Estimates, from a fitted model

# ML-estimated transverse sound velocity [km·s⁻¹]
K$_8$Zn$_{16}$Cu$_2$Sb$_{28}$ = 1.92
CdZrNi$_2$As$_2$ = 2.45
HoGeTe$_3$ = 1.61
V5As3 = 3.33
BeTiRh$_2$Sb$_2$ (#216) = 2.59
V2CO = 4.66
HoHSe (#225) = 2.79
Cs3PBr8 = 1.09
Hg2TeO4 = 1.27
Ti$_{0.99}$Ni$_{0.01}$B$_{1.97}$ = 7.6
Cu0.21Ag0.79VTe2 = 1.70
Ba$_{0.92}$Ni$_4$Sb$_{4.71}$Sn$_{7.29}$ = 2.36
Cu0.51Ag0.49InTe2 = 1.68
ZrNbNi = 2.42
Zn$_2$Ge$_{0.4704}$Si$_{0.0196}$Sn$_{0.5}$Bi$_{0.01}$ = 2.30
Y$_3$NiGaS$_7$ = 2.87